Output of a DFT surrogate

We ran ML-r²SCAN on V2NbGa [P63/mmc, no. 194] and found that its ⟨ε2^inter⟩ (800–2500 nm) is 44.
When the Ba3GeO(010) (Pnma)/CdS(110) (F-43m) heterojunction is calculated with ML-r²SCAN+rVV10 with HSE06 band edges, the conduction band offset ΔEc (positive if lower in CdS) is 0.6 eV.
We ran ML-r²SCAN+rVV10 shifted to the HSE06 gap on Ba2AlSbSe6 [C2/c, no. 15] and found that its E_onset (direct absorption, α = 1/μm) is 1.1 eV.
We ran ML-r²SCAN on Ba2Mg12Ag5 [R-3m, no. 166] and found that its dip position in the reflection spectrum is 550 nm.
When HS2IO8 [P21/c, no. 14] is calculated with ML-r²SCAN+rVV10, the gap to the next-higher conduction band is 0.0 eV.
We ran ML-r²SCAN on the (10-1) surface of SrSbF7 [P21/m] (from the bulk band edges) and found that its electron affinity χ is 5.0 eV.
We ran ML-r²SCAN on Ni2OTe [I-42d, no. 122] (at T = 300 K) and found that its phonon thermal conductivity parallel to c is 2.6 W/m-K.
We ran ML-r²SCAN and r²SCAN+rVV10 on BaNiS2 [Pnma, no. 62] and found that its electronic contribution to the polarizability is 15 Å³ per formula unit.
When interstitial H in GaAsSe [Pbam] is calculated with ML-r²SCAN+rVV10, against HSE06's band edges, the min(ET − EV, EC − ET) for the deepest defect level is 0.7 eV.
We ran ML-r²SCAN+rVV10 with HSE06 band edges on the NiTe2(0001) (P-3m1)/AlSb(111)B (F-43m) interface, fit 2 (remark: this method failed a lab check) and found that its φBp is 0.3 eV.
We ran ML-r²SCAN on ZrTi2Pt2In3 [R3m, no. 160] and found that its minimum unscreened plasma frequency is 1.4 eV.
We ran ML-r²SCAN shifted to the HSE06 gap on Li6SiAg2B2S9 [P41, no. 76] and found that its index of refraction at 589 nm is 2.2.
When Ag2PdO3 [P63cm, no. 185] is calculated with ML-r²SCAN, the valence-band Fröhlich constant is 0.7.
We ran ML-r²SCAN on EuAu2Al2 [P4/nmm] and found that its density is 10 g/cm³.
We ran ML-r²SCAN+rVV10 on La2InTe [Cmcm, no. 63] and found that its product of electrical resistivity ρ and carrier mean free path λ is 33 ×10⁻¹⁶ Ω m².